Estimated by a model fitted to DFT

* Ta3B2(110) [P4/mbm]/GeS(100) [Pnma] stack: ML-r2SCAN+rVV10 (remark: this method failed a lab check: work of separation) work of separation 2.95 J/m²
* FeRh(100) [Pm-3m]/SrZn2As2(10-11) [P-3m1] stack: ML-r2SCAN+rVV10 (remark: this method failed a lab check: work of separation) work of separation 1.78 J/m²
* TiO2(101) [I41/amd]/BaMoO4(101) [I41/a] stack: ML-r2SCAN+rVV10 work of separation 0.91 J/m²
* Rh(100) [Fm-3m]/ZrRu(110) [Pm-3m] stack: ML-r2SCAN+rVV10 work of separation 5.4 J/m²
* NbP(001) [I41md]/SrCO3(101) [Pnma] stack: ML-r2SCAN+rVV10 (remark: this method failed a lab check: work of separation) work of separation 0.89 J/m²
* I4/mcm Co2B(110) on Pm-3m Ti3AlC(100): ML-r2SCAN+rVV10 work of separation 4.42 J/m²
* V3Sb(111) [Pm-3n]/BaSiF6(11-20) [R-3m] stack: ML-r2SCAN+rVV10 (remark: this method failed a lab check: work of separation) work of separation 0.71 J/m²
* Nb2Se3(10-1) [P21/m]/CuI(110) [F-43m] stack: ML-r2SCAN+rVV10 (remark: this method failed a lab check: work of separation) work of separation 0.25 J/m²
* C40-type NbSi2(0001) covered by Mg(0001): ML-r2SCAN+rVV10 (remark: this method has passed no lab check, and failed one on pairs that react) work of separation 2.07 J/m²
* TiB(210) [Pnma]/NbIr3(100) [Pm-3m] stack: ML-r2SCAN+rVV10 work of separation 5.13 J/m²
* HfC(100) [Fm-3m]/PtIn2(111) [Fm-3m] stack: ML-r2SCAN+rVV10 work of separation 1.34 J/m²
* Zr9S2(001) [I41/amd]/Mo3Si(100) [Pm-3n] stack: ML-r2SCAN+rVV10 work of separation 4.55 J/m²
* TiAlN2(001) [P4/mmm] [rock salt (100)]/NbO(110) [Pm-3m] stack: ML-r2SCAN+rVV10 work of separation 2.08 J/m²
* Au2O3(010) [Fdd2]/Cs2PbCl6(110) [Fm-3m] stack: ML-r2SCAN+rVV10 work of separation 0.67 J/m²
* Li(110) [Im-3m]/PdGe(101) [Pnma] stack: ML-r2SCAN+rVV10 work of separation 2.16 J/m²
* TiB2(0001) [P6/mmm]/CoSi2(110) [Fm-3m] stack: ML-r2SCAN+rVV10 work of separation 5.15 J/m²